Surrogate-model predictions

Task: estimate the ML-estimated r²SCAN+rVV10 result for Ta (110) in contact with IrO2 (110) (rutile structure) (remark: this method has passed no lab check, and failed one on pairs that react).
Answer: interfacial cleavage energy 4.99 J/m^2

Q: What does ML-estimated r²SCAN+rVV10 give for a PdTe (0001)/Ru (10-10) junction?
A: The work of separation (WoS) is 3.24 J/m^2.

Task: estimate the ML-estimated r²SCAN+rVV10 result for Pa-3 ZnSe2(100) on Pm-3m KZnF3(100).
Answer: work of separation (WoS) 0.4 J/m^2

Task: estimate the ML-estimated r²SCAN+rVV10 result for a TaP (103)/BaAu2O4 (112) junction (remark: this method failed a lab check: work of separation).
Answer: work of separation (WoS) 2.93 J/m^2

Q: What does ML-estimated r²SCAN+rVV10 give for a ScGe2 (021)/NaRhO2 (10-14) junction (remark: this method failed a lab check: work of separation)?
A: The work of separation (WoS) is 1.7 J/m^2.

Task: estimate the ML-estimated r²SCAN+rVV10 result for a Nb5Si3 (110)/ZnTe (110) junction (remark: this method failed a lab check: work of separation).
Answer: work of separation (WoS) 2.06 J/m^2

Task: estimate the ML-estimated r²SCAN+rVV10 result for a Ti3SiC2 (0001)/ScSi (001) junction.
Answer: work of separation (WoS) 3.13 J/m^2

Task: estimate the ML-estimated r²SCAN+rVV10 result for Fm-3m Cu(111) on Fm-3m Rh2P(111).
Answer: work of separation (WoS) 2.73 J/m^2

Q: What does ML-estimated r²SCAN+rVV10 give for an YbSi2 (10-11)/Ni3Se2 (10-11) junction?
A: The work of separation (WoS) is 1.34 J/m^2.

Q: What does ML-estimated r²SCAN+rVV10 give for R-3m PtCoO2(11-20) on P-3m1 Sc2C(0001)?
A: The work of separation (WoS) is 4.32 J/m^2.

Q: What does ML-estimated r²SCAN+rVV10 give for a Hf3AlN (001)/SrPd2 (100) junction?
A: The work of separation (WoS) is 3.03 J/m^2.

Q: What does ML-estimated r²SCAN+rVV10 give for CoAl (110) in contact with SrMoO3 (110) (cubic perovskite structure) (remark: this method has passed no lab check, and failed one on pairs that react)?
A: The interfacial cleavage energy is 1.92 J/m^2.

Q: What does ML-estimated r²SCAN+rVV10 give for a Nb3B2 (100)/TiRe (110) junction?
A: The work of separation (WoS) is 5.16 J/m^2.

Task: estimate the ML-estimated r²SCAN+rVV10 result for Pm-3m LaPb3(110) on P6/mmm LaZn5(10-10).
Answer: work of separation (WoS) 1.83 J/m^2

Task: estimate the ML-estimated r²SCAN+rVV10 result for a MgPSe3 (0001)/AlN (0001)A junction.
Answer: work of separation (WoS) 0.39 J/m^2

Q: What does ML-estimated r²SCAN+rVV10 give for a Ca4Sb2O (001)/CaO (100) junction?
A: The work of separation (WoS) is 0.72 J/m^2.

Task: estimate the ML-estimated r²SCAN+rVV10 result for a Pd3S (001)/TiSi (110) junction.
Answer: work of separation (WoS) 3.39 J/m^2

Q: What does ML-estimated r²SCAN+rVV10 give for an Ir3Ge7 (100)/BaS (100) junction (remark: this method failed a lab check: work of separation)?
A: The work of separation (WoS) is 0.78 J/m^2.

Task: estimate the ML-estimated r²SCAN+rVV10 result for a Sr2Ru3O10 (10-1)/GaP (110) junction (remark: this method failed a lab check: work of separation).
Answer: work of separation (WoS) 1.97 J/m^2

Q: What does ML-estimated r²SCAN+rVV10 give for a Sc5Si3 (0001)/ZrTe2 (0001) junction?
A: The work of separation (WoS) is 1.64 J/m^2.

Task: estimate the ML-estimated r²SCAN+rVV10 result for Pm-3m PrHg(111) on Fm-3m Rh(111).
Answer: work of separation (WoS) 3.54 J/m^2

Q: What does ML-estimated r²SCAN+rVV10 give for a Mg (0001)/YPt2 (111) junction?
A: The work of separation (WoS) is 3 J/m^2.

Task: estimate the ML-estimated r²SCAN+rVV10 result for a TaAs2 (10-1)/YSi (111) junction.
Answer: work of separation (WoS) 1.84 J/m^2

Task: estimate the ML-estimated r²SCAN+rVV10 result for a Mg4Ta2O9 (0001)/CaPtF6 (01-12) junction.
Answer: work of separation (WoS) 0.9 J/m^2

Q: What does ML-estimated r²SCAN+rVV10 give for a CoSn (20-21)/WC (10-11) junction?
A: The work of separation (WoS) is 3.33 J/m^2.

Q: What does ML-estimated r²SCAN+rVV10 give for a SrNbO3 (100)/ZnGa2O4 (110) junction (remark: this method failed a lab check: work of separation)?
A: The work of separation (WoS) is 2.5 J/m^2.

Q: What does ML-estimated r²SCAN+rVV10 give for Fm-3m Au(111) on Fd-3m MgSc2S4(100) (remark: this method failed a lab check: work of separation)?
A: The work of separation (WoS) is 0.84 J/m^2.

Task: estimate the ML-estimated r²SCAN+rVV10 result for Y(0001) on ThO2(111) (fluorite structure) (remark: this method failed a lab check: a work of adhesion's change between two substrates).
Answer: interfacial cleavage energy 1.37 J/m^2

Q: What does ML-estimated r²SCAN+rVV10 give for I-43d Bi4Ge3O12(100) on Fm-3m SrTe(100)?
A: The work of separation (WoS) is 0.89 J/m^2.

Q: What does ML-estimated r²SCAN+rVV10 give for a W5Si3 (100)/Li (100) junction?
A: The work of separation (WoS) is 2.17 J/m^2.

Task: estimate the ML-estimated r²SCAN+rVV10 result for a NbGa3 (101)/TbHg (100) junction.
Answer: work of separation (WoS) 3.15 J/m^2

Q: What does ML-estimated r²SCAN+rVV10 give for Be (0001) in contact with Bi2O3 (010) (bismite structure) (remark: this method failed a lab check: a work of adhesion's change between two substrates)?
A: The interfacial cleavage energy is 1.19 J/m^2.